Estimates for ideal, clean interfaces

Co(0001) on an orthorhombic perovskite-type NaTaO3(001) substrate was studied in ML-r2SCAN+rVV10 (remark: this method failed a lab check: a work of adhesion's change between two substrates), where its work of interfacial separation per unit area equals 1.27 J/m². Within ML-r2SCAN+rVV10, the tetragonal IrO2(110)/hexagonal Sr(0001) interface is found to have an interface separation energy of 3.81 J/m². Within ML-r2SCAN+rVV10, the cubic BeS(110)/rhombohedral Th3N4(0001) interface is found to have an interface separation energy of 1.21 J/m². Within ML-r2SCAN+rVV10, the cubic RuAl(110)/monoclinic Ga2O3(100) interface (remark: this method failed a lab check: work of separation) is found to have an interface separation energy of 1.15 J/m². Tl(0001) on MoSi-ended Mo3Si(001) (A15 structure) was studied in ML-r2SCAN+rVV10 (remark: this method has passed no lab check, and failed one on pairs that react), where its work of interfacial separation per unit area equals 1.64 J/m². Within ML-r2SCAN+rVV10, the cubic KI(110)/tetragonal Bi2MgO6(110) interface is found to have an interface separation energy of 0.76 J/m². Within ML-r2SCAN+rVV10, the hexagonal LaGa2(0001)/cubic LiZn(111) interface is found to have an interface separation energy of 2.16 J/m². Within ML-r2SCAN+rVV10, Fm-3m Co2MnGe(110) on R-3m KLaTe2(10-14) (remark: this method failed a lab check: work of separation) is found to have an interface separation energy of 1.16 J/m². the monoclinic BiO2(100)/monoclinic LaNbO4(010) interface was studied in ML-r2SCAN+rVV10, where its interface separation energy equals 0.4 J/m². Within ML-r2SCAN+rVV10, the cubic TbHg(111)/rhombohedral As(0001) interface is found to have an interface separation energy of 1.99 J/m². Within ML-r2SCAN+rVV10, the tetragonal In(001)/trigonal HfS2(0001) interface (remark: this method failed a lab check: work of separation) is found to have an interface separation energy of 0.45 J/m². Within ML-r2SCAN+rVV10, C2/m Ga2O3(100) on Pm-3m RbGeI3(100) is found to have an interface separation energy of 0.23 J/m². Within ML-r2SCAN+rVV10, Fdd2 Y3Ge5(011) on I-42d ZnGeAs2(100) (remark: this method failed a lab check: work of separation) is found to have an interface separation energy of 1.56 J/m². Within ML-r2SCAN+rVV10, the tetragonal CoSn2(100)/hexagonal Ru(10-10) interface is found to have an interface separation energy of 3 J/m². Within ML-r2SCAN+rVV10, Fm-3m NbC(100) on Cmcm BaPd(010) is found to have an interface separation energy of 1.05 J/m². Mg(0001) on a MnP-type PdSi(111) substrate was studied in ML-r2SCAN+rVV10 (remark: this method has passed no lab check, and failed one on pairs that react), where its work of interfacial separation per unit area equals 2.12 J/m². the tetragonal Pd4Se(100)/trigonal CaI2(0001) interface was studied in ML-r2SCAN+rVV10 (remark: this method failed a lab check: work of separation), where its interface separation energy equals 0.62 J/m². the orthorhombic ScSi(111)/tetragonal RuO2(110) interface was studied in ML-r2SCAN+rVV10, where its interface separation energy equals 3.61 J/m². Within ML-r2SCAN+rVV10, the orthorhombic Sr2GeSe4(010)/monoclinic ScTaO4(110) interface is found to have an interface separation energy of 0.78 J/m². Within ML-r2SCAN+rVV10, the tetragonal TaO2(110)/rhombohedral SrSn2As2(0001) interface is found to have an interface separation energy of 0.6 J/m². the rhombohedral NiS(11-20)/rhombohedral Zr3O(10-11) interface was studied in ML-r2SCAN+rVV10, where its interface separation energy equals 3.99 J/m². the cubic LuIr2(110)/monoclinic LuNbO4(010) interface was studied in ML-r2SCAN+rVV10 (remark: this method failed a lab check: work of separation), where its interface separation energy equals 1.55 J/m². Within ML-r2SCAN+rVV10, the tetragonal NbAs(101)/hexagonal Be(10-11) interface is found to have an interface separation energy of 2.79 J/m². Within ML-r2SCAN+rVV10, the orthorhombic SrNbO3(010)/orthorhombic IrGe(011) interface is found to have an interface separation energy of 2.3 J/m².